ML-r2SCAN+rVV10 with HSE06 band edges gives a Hg vacancy defect (Vac$_{\mathrm{Hg}}$) in Ag$_{2}$HgGeTe$_{2}$Se$_{2}$ (C2) (remark: further charges may be stable) a (−/0) level relative to the valence band maximum of 0.08 eV.
ML-r2SCAN with HSE06 band edges predicts that a N substitutional on Se (N$_{\mathrm{Se}}$) in Sc$_{2}$SeS$_{2}$ (Immm) (remark: further charges may be stable) has a (−/0) level relative to the valence band maximum of 0.26 eV.
ML-HSE06 gives a Li substitutional on Be (Li$_{\mathrm{Be}}$) in BeGeO$_{3}$ (Cmcm) (remark: further charges may be stable) a (−/0) level relative to the valence band maximum of 0.79 eV.
ML-HSE06 predicts that O vacancy in Ca2Al2Hf2O9 (Pbcn) (remark: further charges may be stable) has a (−/0) level relative to the valence band maximum of 6.18 eV.